Machine-learning estimates, not calculations

| Formula | Functional | Remark | Result |
|---|---|---|---|
| film of NaCl-type NdS (100) on cubic FeRh (110) | surrogate r2SCAN+rVV10 | - | work of interfacial separation 1.76 J/m² |
| film of trigonal Ni$_2$In$_3$ (0001) on FeB-type TiB (101) | surrogate r2SCAN+rVV10 | - | work of interfacial separation 3.1 J/m² |
| film of hexagonal TaB$_2$ (10$\bar{1}$1) on tetragonal ZnF$_2$ (101) | surrogate r2SCAN+rVV10 | this method failed a lab check: work of separation | work of interfacial separation 1.24 J/m² |
| film of hexagonal LaGa$_2$ (0001) on cubic NdB$_6$ (111) | surrogate r2SCAN+rVV10 | - | work of interfacial separation 1.91 J/m² |
| film of NaCl-type InTe (110) on face-centered cubic Pd (100) | surrogate r2SCAN+rVV10 | - | work of interfacial separation 2.35 J/m² |
| film of hexagonal GaN (11$\bar{2}$0) on orthorhombic Bi$_2$GeO$_5$ (110) | surrogate r2SCAN+rVV10 | - | work of interfacial separation 0.91 J/m² |
| P42/mnm RuO2(101) on P63mc PbI2(0001) | surrogate r2SCAN+rVV10 | this method failed a lab check: work of separation | work of interfacial separation 0.27 J/m² |
| film of tetragonal CoPt (001) on cubic Fe$_3$O$_4$ (100) | surrogate r2SCAN+rVV10 | - | work of interfacial separation 3.01 J/m² |
| I4mm Pb2ZrTiO6(110) [perovskite (100)] on R-3m KTbS2(10-14) | surrogate r2SCAN+rVV10 | - | work of interfacial separation 1.41 J/m² |
| film of hexagonal Hf (10$\bar{1}$1) on cubic RuAl (100) | surrogate r2SCAN+rVV10 | - | work of interfacial separation 6.7 J/m² |
| film of monoclinic Hf$_2$Te (100) on tetragonal TaAs (001) | surrogate r2SCAN+rVV10 | - | work of interfacial separation 3.19 J/m² |
| film of antifluorite Ir$_2$P (111) on CdI2-type PdTe$_2$ (0001) | surrogate r2SCAN+rVV10 | - | work of interfacial separation 2.25 J/m² |
| Pm-3m Cu3Au(110) on R3m GeTe(11-20) | surrogate r2SCAN+rVV10 | this method failed a lab check: work of separation | work of interfacial separation 1.58 J/m² |
| Os (0001) coating on wolframite-structured ZnWO$_4$ (010) | surrogate r2SCAN+rVV10 | this method failed a lab check: a work of adhesion's change between two substrates | work of separation (WoS) 1.25 J/m² |
| film of body-centered cubic K (110) on tetragonal PtS (112) | surrogate r2SCAN+rVV10 | this method failed a lab check: work of separation | work of interfacial separation 1.46 J/m² |
| film of hexagonal NbN (10$\bar{1}$1) on rhombohedral Y$_2$C (10$\bar{1}$4) | surrogate r2SCAN+rVV10 | - | work of interfacial separation 3.2 J/m² |